# Machine-learning estimates for real and hypothetical materials (not calculations)

crystal; theory; remark; work of separation per unit area [J/m²]
orthorhombic AuSn4 (001) grown on cubic niobium carbide (100); ML-r2SCAN+rVV10; this method failed a lab check; 1.1
P42/nmc HfO2(001) on R-3m KTbS2(10-14); ML-r2SCAN+rVV10; this method failed a lab check; 0.8